Estimates for ideal, clean interfaces

CuS(0001) [P6₃/mmc] grown on HfSiO₄(101) [I4₁/amd] | surrogate r2SCAN+rVV10 (remark: this method failed a lab check: work of separation) | work of separation: 0.93 J/m²
Hf(0001)/AlF₃(112̄0) stack | surrogate r2SCAN+rVV10 (remark: this method failed a lab check: a work of adhesion's change between two substrates) | work of separation: 1.13 J/m²
ZrGeO₄(001) [I4₁/a] grown on SrTe(100) [Fm3̄m] | surrogate r2SCAN+rVV10 | work of separation: 0.7 J/m²
Pm-3m HoTl(111) on Pmmn Cu3Al(100) | surrogate r2SCAN+rVV10 | work of separation: 2.29 J/m²
Be(0001)/MgAl₂O₄(001) stack | surrogate r2SCAN+rVV10 (remark: this method failed a lab check: a work of adhesion's change between two substrates) | work of separation: 0.65 J/m²
P-3m1 Ag2BaS2(0001) on Fm-3m SrO(100) | surrogate r2SCAN+rVV10 | work of separation: 0.91 J/m²
Pt(001)/NiSi(011) stack | surrogate r2SCAN+rVV10 (remark: this method has passed no lab check, and failed one on pairs that react) | work of separation: 4.41 J/m²
Sm(0001) [P6₃/mmc] grown on TmIn₃(111) [Pm3̄m] | surrogate r2SCAN+rVV10 | work of separation: 2.21 J/m²
Im-3m Fe(110) on I4/mmm WSi2(110) | surrogate r2SCAN+rVV10 | work of separation: 4.74 J/m²
YP(100) [Fm3̄m] grown on ThRh₃(100) [Pm3̄m] | surrogate r2SCAN+rVV10 | work of separation: 4.31 J/m²
RuSb₂(010) [Pnnm] grown on GeTe(110) [Fm3̄m] | surrogate r2SCAN+rVV10 | work of separation: 0.89 J/m²
ScAl₃(111) [Pm3̄m] grown on CuInS₂(103) [I4̄2d] | surrogate r2SCAN+rVV10 (remark: this method failed a lab check: work of separation) | work of separation: 1.63 J/m²
Hf(101̄0) [P6₃/mmc] grown on SrIn₂P₂(0001) [P6₃/mmc] | surrogate r2SCAN+rVV10 (remark: this method failed a lab check: work of separation) | work of separation: 2.68 J/m²
C2/m Hf2Te(001) on P-3m1 BaMg2Bi2(10-11) | surrogate r2SCAN+rVV10 (remark: this method failed a lab check: work of separation) | work of separation: 0.65 J/m²
Tb(101̄0) [P6₃/mmc] grown on TaN(112̄0) [P6̄m2] | surrogate r2SCAN+rVV10 | work of separation: 3.6 J/m²
P4/mmm TiAl(101) on Fm-3m Ir(100) | surrogate r2SCAN+rVV10 | work of separation: 6.01 J/m²
IrF₃(101̄4) [R3̄c] grown on Rb₂PtCl₆(110) [Fm3̄m] | surrogate r2SCAN+rVV10 | work of separation: 1.01 J/m²
VTc(110) [Pm3̄m] grown on Li(111) [Im3̄m] | surrogate r2SCAN+rVV10 | work of separation: 2.26 J/m²
Pnma NiSi(001) on Pmn21 WTe2(001) | surrogate r2SCAN+rVV10 | work of separation: 0.72 J/m²
Ba₂ZnO₃(001) [C2/c] grown on PbZrO₃(001) [Pbam] | surrogate r2SCAN+rVV10 | work of separation: 1.71 J/m²
LaCuO₂(011̄2) [R3̄m] grown on KLaTe₂(011̄2) [R3̄m] | surrogate r2SCAN+rVV10 | work of separation: 0.53 J/m²
Ta₂GaC(0001) [P6₃/mmc] grown on InSe(0001) [P6₃/mmc] | surrogate r2SCAN+rVV10 (remark: this method failed a lab check: work of separation) | work of separation: 1.87 J/m²
CaWO₄(001) [I4₁/a] grown on InF₃(101̄4) [R3̄c] | surrogate r2SCAN+rVV10 | work of separation: 1.22 J/m²
I4/m Ta4N5(100) on P-3m1 BaMg2P2(10-11) | surrogate r2SCAN+rVV10 (remark: this method failed a lab check: work of separation) | work of separation: 1.32 J/m²